Neither calculated nor measured, every value below is a machine-learned model's estimate of what the named method would find. Some random noise has been added.

For reference, the surrogate hybrid DFT (HSE06) binding energy E_b (energy cost of separating the pair) for neutral pair from neutral constituents for Ba on Zn's site next to Sn on Zn's site in wurtzite ZnO (P63mc) is 0.88 eV.
The surrogate hybrid DFT (HSE06) data give the association energy for neutral defects (> 0 is attractive) for substitutional O adjacent to Li at an interstitial site in C (Fd-3m, #227) as 2.88 eV.
As for a substitutional Sn atom at the plane of contact between PtSn (relaxed from COD 1539840) and Si (111) (remark: an idealized interface), the bulk-to-interface segregation energy with surrogate DFT (r2SCAN) comes out at about -0.5 eV.
System: a vacancy decorated with one Sn and three B on adjacent substitutional sites in diamond cubic Si (Fd-3m, cubic); functional: surrogate hybrid DFT (HSE06); total binding energy (neutral cluster relative to all its separate neutral parts, positive if bound): 2.8 eV.
In this work, the binding energy (positive means attraction) for neutral pair from neutral constituents for the Sc–vacancy complex (Sc_B–v_B) in h-BN at the surrogate hybrid DFT (HSE06) level is about 3.5 eV.
In the surrogate hybrid DFT (HSE06) description of Sc on Si's site next to interstitial Mn in diamond cubic Si (Fd-3m), the E_bind for neutral defects (positive means attraction) is 1.93 eV.
This section concerns Nb at an interstitial site adjacent to Ti at an interstitial site in hexagonal La2O3, whose association energy for neutral defects (energy cost of separating the pair) in surrogate hybrid DFT (HSE06) is 0.90 eV.
In surrogate hybrid DFT (HSE06), the pair binding energy (neutral defects, positive if bound) associated with Sb on Al's site next to Zr on Al's site in theta-Al2O3 (C2/m) is 0.7 eV.
The table lists the surrogate DFT (r2SCAN) film-substrate work of separation (including relaxation, with the impurity remaining on the surface where it is more stable) for Ag (001) bonded to ZnO (10-10) with Mg at a coverage of 0.58 ML in between (remark: not checked against measurements) as about 1.99 J m-2.
For the complex binding energy for neutral pair from neutral constituents (positive if bound) for Ca on Ge's site next to interstitial Au in diamond-cubic Ge (Fd-3m), the surrogate hybrid DFT (HSE06) value is about 2.9 eV.
The binding energy (positive if they attract) (between neutral defects) that surrogate hybrid DFT (HSE06) assigns to a complex of an O vacancy defect and a Ti interstitial defect (Vac_O–Ti_i) in bromellite (BeO) is 1.95 eV.
For the vacancy-dopant cluster Sn2N2V in diamond cubic Si, the surrogate hybrid DFT (HSE06) total complex binding energy (summed formation energies of the neutral constituents minus that of the neutral cluster) is 6.4 eV.
The work of adhesion (energy per area to part the interface into relaxed surfaces, leaving the impurity where the energy is lower) that surrogate r2SCAN+rVV10 assigns to the interface between Mo (110) and LaOCl (001) containing 9.5e14 atoms/cm² of F (remark: this method failed a lab check: a work of adhesion's change between two substrates) is about 0.4 J m-2.
When the Hf–Sn complex (Hf_i–Sn_C) in diamond (carbon) is treated with surrogate hybrid DFT (HSE06), the E_bind (neutral pair from neutral constituents, energy cost of separating the pair) is 1.3 eV.
Within surrogate DFT (r2SCAN), the segregation energy (negative when the best interface site is more stable than a site inside the semiconductor) for an extra Mo atom between lattice sites at the Si (110) face beneath a layer of W (remark: an idealized interface) comes to -1.57 eV.
The surrogate DFT (r2SCAN) prediction for the dopant segregation energy (positive if the dopant prefers the semiconductor interior to every interface site) of the Au_i defect at the junction of Y3Si5 (AlB2 type with ordered vacancies) and Ge (110) (remark: an idealized interface) is about -3.2 eV.
